Surrogate-model predictions

ML-predicted r2SCAN+rVV10 predicts that Zn(0001) on Ta-ended Ta2AlC(0001) (211 MAX structure) (remark: this method has passed no lab check, and failed one on pairs that react) has a W_sep of 3.54 J/m2.
ML-predicted r2SCAN+rVV10 predicts that a ZrH2 (101) (I4/mmm)/ZnSiAs2 (100) (I-42d) stack (remark: this method failed a lab check: work of separation) has a W_sep of 1.41 J/m2.
ML-predicted r2SCAN+rVV10 gives I4/mmm NbPd3(001) on I-42d ZnGeP2(110) (remark: this method failed a lab check: work of separation) a W_sep of 3.04 J/m2.
ML-predicted r2SCAN+rVV10 predicts that Fm-3m Pt(110) on Pm-3m NbRh3(100) has a W_sep of 5.67 J/m2.
ML-predicted r2SCAN+rVV10 predicts that a FeNi (100) (P4/mmm)/CoGe (110) (C2/m) stack has a W_sep of 3.84 J/m2.
ML-predicted r2SCAN+rVV10 predicts that a Cu (100) (Fm-3m)/Sc2S3 (001) (Fddd) stack (remark: this method failed a lab check: work of separation) has a W_sep of 1.3 J/m2.
ML-predicted r2SCAN+rVV10 gives a TeO2 (101) (P41212)/GaAsO4 (0001) (P3121) stack a W_sep of 1.33 J/m2.
ML-predicted r2SCAN+rVV10 predicts that a ZrC (100) (Fm-3m)/In (101) (I4/mmm) stack has a W_sep of 1.53 J/m2.
ML-predicted r2SCAN+rVV10 predicts that C2/m Sc2Si2O7(110) on Fm-3m CeO2(111) has a W_sep of 1.48 J/m2.
ML-predicted r2SCAN+rVV10 gives TiAl (101) bonded to TaN-terminated TaN (0001) (ε-TaN type) (remark: this method has passed no lab check, and failed one on pairs that react) a W_sep of 3.44 J/m2.
ML-predicted r2SCAN+rVV10 gives a Pt (111) (Fm-3m)/Ir3Si4 (100) (Pnma) stack a W_sep of 4.4 J/m2.
ML-predicted r2SCAN+rVV10 predicts that Fm-3m ScS(100) on C2/m GaTe(20-1) (remark: this method failed a lab check: work of separation) has a W_sep of 0.4 J/m2.